1. pyrochlore Gd2Ti2O7(100) on β-In2S3(001): ML-r²SCAN+rVV10 shortest film–substrate distance 2.11 Å
2. I4/mcm Ta5Ge3(110) on F-43m AlSb(110): ML-r²SCAN+rVV10 shortest film–substrate distance 2.58 Å